A fitted model's guesses for real and hypothetical materials.

Crystal, Symmetry, Case, Theory, Remark, Result
hexagonal Cr₁₀N₉, "P6̄m2, No. 187", "V(N)× center, at the N-rich extreme", ML-r2SCAN, -, formation energy 1.23 eV
trigonal BaBeMo₃O₈, "P3m1, No. 156", temperature: 300, ML-r2SCAN, -, "isotope-pure κph at T = 300 K, averaged over directions (BTE, r2SCAN) 6.2 W m-1 K-1"
tetragonal SiSe₂, "P4₂/nmc, No. 137", "Se(Si) center, defect formation energy minimized over growth conditions", ML-r2SCAN+rVV10 with HSE06 band edges, further charges may be stable, formation energy (EF = Eg/2) 1.54 eV
orthorhombic PbMg₂O₄, "Pca2₁, No. 29", -, ML-r2SCAN, -, hole effective mass 3.5 mₑ
amorphous Si₀.₇₂Ca₀.₁₉P₀.₀₉O₁.₈₅₅, -, -, ML-r2SCAN, a learned potential made the glass, low-frequency dielectric constant 5.45
MoSr in contact with a-Al₂O₃, -, -, ML-r2SCAN, a learned potential made the glass; this method failed a lab check, "Φm,eff 3.31 eV"
Hg2Nb9N8, R3m, -, ML-r2SCAN, -, formation energy -1.08 eV atom⁻¹
tetragonal MgSc₂Te₄, "P4₂/m, No. 84", -, ML-r2SCAN+rVV10, -, electron effective mass m* 0.64 mₑ
orthorhombic Pb₃MnCl₈, "C222, No. 21", -, ML-r2SCAN+rVV10, -, bulk modulus K 23.1 GPa
monoclinic Na₂Sr₃PaS₆, "C2/m, No. 12", -, ML-r2SCAN and r2SCAN+rVV10, -, electronic dielectric constant 4.44
orthorhombic Ga₂LaN₃, "Imm2, No. 44", (010)-oriented surface, ML-r2SCAN, -, valence band maximum below the vacuum level 4.32 eV
ZnIn2O4, I-4, -, ML-r2SCAN and r2SCAN+rVV10, -, total (electronic + ionic) dielectric constant 9.6